Estimates, from a fitted model

For each compound: ML-estimated coefficient of thermal conductivity [W/(m K)]; ML-estimated bulk modulus [GPa]
AgIn₂Te₄ = 1.07, 27.2
BaLiLaSnF8 = 0.97, 54
Ag₅NaS₃ = 0.305, 49.3
NaNbTeSe6 = 0.91, 26.4
Rh₃LaCa₄O₁₀ = 2.45, 147
IrF₅ (iridium pentafluoride) = 2.06, 16.2
AlGeTe₃ = 1.05, 34.0
Rh₂SrO₄ = 5.2, 174
La₂.₅Tb₀.₅Ag₀.₈₂SnS₇ = 0.79, 61
Er₂Si₂Se₇ = 1.42, 43.1
rhombohedral BaZnC₂O₆ (space group No. 148) = 2.02, 73
cubic C₀.₄Si₀.₆ (space group No. 227) = 126, 194
Rb₂Zn₃O₁₃S₃ = 1.36, 30.8
Ti₃Zr₃LaBO₁₅ = 1.84, 161
SnMgAs₂ = 5.6, 54
Pb₅Ga₆CdS₁₅ = 0.81, 37.6